To the reader: each result here is what a machine-learned model estimates the named functional would give, not a calculation or measurement. Some random noise has been added.

ML-predicted HSE06 | Cl at an interstitial site held at a monovacancy with one Bi substituted in its first shell in Ge | neutral-interstitial binding energy | 2.56 eV
With ML-predicted HSE06, the binding energy (separated minus paired, all defects neutral) for the Li_i defect with an extra H atom between lattice sites as its nearest neighbour in SiGe, ordered as zinc blende (the real alloy is random) is 1.1 eV.
Q: What is the ML-predicted HSE06 defect-defect binding energy for silicon containing one Hf atom in an interstitial position and Ag substituting for Si as nearest neighbours (remark: all defects neutral)? A: about 2.5 eV.
When a cluster of one Sb and two Te substituted next to a vacancy in Si (Fd-3m) (remark: all defects neutral) is treated with ML-predicted HSE06, the total cluster binding energy is about 7.3 eV.
When vanadium at a site normally held by Si directly beside one S atom in place of a host Ge atom in SiGe is treated with ML-predicted HSE06, the pair dissociation energy (energy needed to split the neutral pair into isolated neutral defects) is 1.7 eV.
For Ge (Fd-3m) containing a single H interstitial attached to a monovacancy with four Ga substituted in its first shell, the ML-predicted HSE06 interstitial detachment energy (cost of moving the added interstitial far from the cluster, all species neutral) is 2.2 eV.
Here the trap binding energy (last interstitial only, all species neutral, positive if trapped) for germanium containing a single Cl interstitial attached to a vacancy whose nearest neighbours include two S is given by ML-predicted HSE06 as 2.81 eV.
Based on ML-predicted HSE06, the neutral-interstitial binding energy for the Mg3V cluster in Si (Fd-3m) after capturing Cr at an interstitial site is estimated at 1.8 eV.
The table lists the ML-predicted HSE06 total complex binding energy (summed formation energies of the neutral constituents minus that of the neutral cluster) for a vacancy decorated with one In and three B on adjacent substitutional sites in silicon as 3.2 eV.
The binding energy (separated minus paired, all defects neutral) obtained with ML-predicted HSE06 for a defect pair in SiGe, ordered as zinc blende (the real alloy is random) with Mn at an interstitial site next to Be occupying one Si site is about 1.6 eV.
Based on ML-predicted HSE06, the binding energy (energy released when two neutral defects form a neutral pair) for the Sc-on-Si substitution in the first coordination shell of an extra Ti atom between lattice sites in silicon is estimated at 2.0 eV.
Q: What is the ML-predicted HSE06 overall binding energy for a single C2SV defect in germanium (remark: all defects neutral)? A: 3.0 eV.
Result for C substituting for Ge paired with Ag at an interstitial site at nearest-neighbour distance in Ge, ML-predicted HSE06 level, pair binding energy (neutral charge states, negative if unbound): 0.2 eV.
With exchange and correlation described by ML-predicted HSE06, the neutral-pair binding energy (positive when the pair is more stable than its separate neutral parts) for SiGe, ordered as zinc blende (the real alloy is random) containing one N atom in place of a host Si atom and substitutional Hf on the Ge site as nearest neighbours is 2.76 eV.
We report the ML-predicted HSE06 pair dissociation energy (energy needed to split the neutral pair into isolated neutral defects) for a pair of adjacent defects in SiGe, ordered as zinc blende (the real alloy is random) comprising substitutional Sn on the Ge site and a single Na atom replacing Ge as 0.15 eV.
Question: For the Li_Ge substitutional defect adjacent to one Ni atom in place of a host Si atom in SiGe, ordered as zinc blende (the real alloy is random), what is the neutral binding energy (referenced to the two isolated neutral defects, positive if pairing is favoured) in ML-predicted HSE06? Answer: about 1.40 eV.
Q: What is the ML-predicted HSE06 binding energy (separated minus paired, all defects neutral) for a pair of adjacent defects in SiGe comprising the Ag-on-Ge substitution and one Ta atom in place of a host Si atom? A: 1.93 eV.
